These calculated values have been blurred a little, so none is exact

wurtzite GaN, Be_Ga substitutional defect as a nearest neighbour of one Ca atom in place of a host Ga atom / approximate HSE06 / binding energy with pair and constituents neutral 1.05 eV
wurtzite ZnO, nearest-neighbor pair of Mg on the Zn site and In in place of one Zn atom / approximate HSE06 / Fermi-level-dependent binding energy at the valence band's top 0.04 eV